These calculated values have been blurred a little, so none is exact

| Crystal | Space group | System | Method | Remark | Result |
|---|---|---|---|---|---|
| Hf0.5Zr0.5O2 in hafnia's polar orthorhombic form, with Hf and Zr in alternate (001) planes | - | Ga in interstitial configuration [+1] | approximate r2SCAN | - | hopping barrier for long-range diffusion (along [1 0 0]) 1.83 eV |
| 4H-SiC | - | complex of a P atom occupying a C site and Ti on the Si site | approximate HSE06 | - | energy released by the reaction P_C(+1) + Ti_Si(0) → P_C–Ti_Si(+1) 0.55 eV |
| cubic Y2O3 | Ia-3 | nitrogen in place of one oxygen atom beside a Ge_Y substitution | approximate HSE06 | - | pair binding energy for a Fermi level at mid-gap 1.62 eV |
| β-Ga2O3 | - | magnesium on the gallium site next to a missing gallium atom | approximate HSE06 | Mg_Ga–v_Ga(-1) has rearranged away from the named sites; Mg_Ga–v_Ga can rearrange into a lower defect | transition level above valence band (-1/-2) 1.73 eV |
| monoclinic ZrO2 | - | Sc on the Zr sublattice and a single Ta atom replacing Zr on neighbouring sites | approximate HSE06 | - | +2/+1 ionization level above the VBM 0.72 eV |
| BN | P63/mmc | mobile interstitial As with charge +1, hexagonal, unpaired electrons: 2 | approximate r2SCAN | - | migration barrier (within the (0 0 1) plane) 0.34 eV |
| monoclinic HfO2 | - | N on O's site next to Sr on Hf's site | approximate HSE06 | N_O–Sr_Hf(0) has rearranged away from the named sites; the host may rearrange around N_O–Sr_Hf(0); the host may rearrange around Sr_Hf(0) | charge-neutral pair binding energy 2.39 eV |
| HfSiO4 | I41/amd | Al_Si substitution | approximate HSE06 | - | ε(0/-1) referenced to the valence band edge 0.88 eV |
| alpha-quartz SiO2 | - | nearest-neighbour pair of F substituting for O and the F-on-O substitution | approximate HSE06 | - | pair binding energy for a Fermi level at the valence band's top -1.06 eV |
| CuAu-I ordered InGaAs2 | - | substitutional Te on the As sublattice next to a Zn_Ga substitution, an ordered alloy | approximate HSE06 | - | binding energy (positive if they attract) (Te_As(+1) + Zn_Ga(-1) → Te_As–Zn_Ga(0)) 0.37 eV |
| InGaZnO4 | P2/m | 1NN complex of Al at a site normally held by Zn with the Al-on-Zn substitution, an ordered alloy | approximate HSE06 | - | binding energy (positive if they attract) (Al_Zn(+1) + Al_Zn(+1) → Al_Zn–Al_Zn(+2)) -0.09 eV |
| wurtzite AlN | - | Li on the Al sublattice with the N vacancy as its nearest neighbour | approximate HSE06 | - | binding energy of the pair in charge state -1 2.11 eV |
| hexagonal La2O3 | - | V_La defect in the first coordination shell of a vacancy on the O sublattice | approximate HSE06 | - | binding energy for E_F pinned at mid-gap 1.56 eV |
| rhombohedral LaAlO3 | - | interstitial C atom with charge -2 | approximate r2SCAN | - | diffusion barrier (in all three dimensions) 1.99 eV |
| SnO2 | P42/mnm | N migration by the vacancy mechanism, rutile, on O's site, paired with a vacancy of O, charge +1 | approximate r2SCAN | - | hopping barrier for long-range diffusion (along [0 0 1]) 1.67 eV |
| SiGe, ordered as zinc blende (the real alloy is random) | - | nearest-neighbour pair of Sn on the Ge sublattice and the Ge vacancy | approximate HSE06 | Sn_Ge–v_Ge(0) can rearrange into a lower defect; Sn_Ge(0) can rearrange into a lower defect; v_Ge(0) can rearrange into a lower defect | binding energy (positive if they attract) (between neutral defects) 0.26 eV |